an ML model of a dielectric-dependent hybrid + spin-orbit coupling gives the YₓBi₁₋ₓScO₃ (x = 0.5)/KₓAg₁₋ₓTaO₃ (x = 0.5) heterojunction (substrate: SrTiO₃(001)) (remark: this method failed a lab check) an electron barrier from Y₀.₅Bi₀.₅ScO₃ into K₀.₅Ag₀.₅TaO₃ of -1.44 eV.
an ML model of a dielectric-dependent hybrid + spin-orbit coupling gives β-AlGaO3/β-ScIn0.5Ga0.5O3 on β-Al0.5In0.25Ga1.25O3(010) (remark: this method failed a lab check) an electron barrier from β-AlGaO₃ into β-ScIn₀.₅Ga₀.₅O₃ of -0.70 eV.
an ML model of a dielectric-dependent hybrid + spin-orbit coupling predicts that the β-Al₀.₇₅In₀.₅Ga₀.₇₅O₃/β-(AlₓGa₁₋ₓ)₂O₃ (x = 0.375) heterojunction (substrate: β-Al₁.₂₅In₀.₅Ga₀.₂₅O₃(001)) (remark: this method failed a lab check) has an electron barrier from β-Al₀.₇₅In₀.₅Ga₀.₇₅O₃ into β-Al₀.₇₅Ga₁.₂₅O₃ of 0.53 eV.
an ML model of a dielectric-dependent hybrid + spin-orbit coupling predicts that the β-Al₀.₂₅In₀.₅Ga₁.₂₅O₃/β-(InₓGa₁₋ₓ)₂O₃ (x = 0.25) heterojunction (substrate: β-Al₁.₅In₀.₂₅Ga₀.₂₅O₃(010)) (remark: this method failed a lab check) has an electron barrier from β-Al₀.₂₅In₀.₅Ga₁.₂₅O₃ into β-In₀.₅Ga₁.₅O₃ of -0.19 eV.
an ML model of a dielectric-dependent hybrid + spin-orbit coupling gives PbHf0.75Sn0.25O3/K0.5Na0.5NbO3 on LaIn0.5Lu0.5O3(001) (remark: this method failed a lab check) an electron barrier from PbHf₀.₇₅Sn₀.₂₅O₃ into K₀.₅Na₀.₅NbO₃ of -1.19 eV.
an ML model of a dielectric-dependent hybrid + spin-orbit coupling gives the Sr₀.₅Pb₀.₅Sn₀.₅Ti₀.₅O₃/KₓNa₁₋ₓSbO₃ (x = 0.5) heterojunction (substrate: KTaO₃(001)) (remark: this method failed a lab check) an electron barrier from Sr₀.₅Pb₀.₅Sn₀.₅Ti₀.₅O₃ into K₀.₅Na₀.₅SbO₃ of -2.99 eV.
an ML model of a dielectric-dependent hybrid + spin-orbit coupling predicts that the β-(AlₓGa₁₋ₓ)₂O₃ (x = 0.375)/β-(AlₓGa₁₋ₓ)₂O₃ (x = 0.625) heterojunction (substrate: β-Al₀.₂₅Ga₁.₇₅O₃(010)) (remark: this method failed a lab check) has an electron barrier from β-Al₀.₇₅Ga₁.₂₅O₃ into β-Al₁.₂₅Ga₀.₇₅O₃ of 0.52 eV.
an ML model of a dielectric-dependent hybrid + spin-orbit coupling gives the SrGeO₃/KₓAg₁₋ₓTaO₃ (x = 0.5) heterojunction (substrate: LaGaO₃(001)) (remark: this method failed a lab check) an electron barrier from SrGeO₃ into K₀.₅Ag₀.₅TaO₃ of 1.31 eV.